Estimates, from a fitted model

Table. ML-estimated average atomic volume [Å³].
Sr3CeVC3O13 | 13.1
AgErPO$_{4}$Cl | 14.3
TeSr$_{2}$O$_{5}$ (space group Cc) | 14.0
RbNaPbF$_{6}$ | 17.2
Co$_{2}$IrB$_{4}$ (space group Immm) | 8.5
Ge$_{2}$O$_{8}$Sr$_{2}$Ti | 14.4
K3Na2SiSb3 | 33
CsLiPdF$_{4}$ | 17.6
Na$_{16}$PbBr$_{4}$Cl$_{2}$O$_{6}$ (space group P2$_{1}$/c) | 20
Ca$_{2}$ZnWO$_{6}$ | 11.7
Sr$_{2}$Ga$_{0.94}$In$_{0.06}$Rh$_{2}$ | 24
Sm$_{2}$Pt$_{6}$Ge$_{3}$ | 17.8
Y$_{5}$Ti$_{2}$LiS$_{5}$O$_{7}$ | 15.7
C$_{8}$H$_{8}$Cu$_{3}$K$_{2}$O$_{16}$ | 11.7
LuFeGe | 17.3
K$_{7}$SiAgP$_{4}$ | 29